Machine-learning estimates, not calculations

HfZrO4 (Pc), C on O's site next to Ge on Zr's site, an ordered alloy by estimated HSE06 hybrid DFT => binding energy of the complex (positive means attraction) for C_O (q = +2) + Ge_Zr (q = 0) ⇌ (C_O-Ge_Zr) (q = +2) 2.36 eV
h-boron nitride (P63/mmc), complex of an In-on-B substitution and H in an interstitial position (In_B–H_i) by ML-estimated HSE06 hybrid DFT => binding energy of the complex (positive means attraction) for neutral pair from neutral constituents 1.52 eV